| formula | symmetry | method | bulk resistivity at room temperature [μΩ·cm] |
|---|---|---|---|
| Rh2Y5 | P63/mmc | ML-r2SCAN | 193 |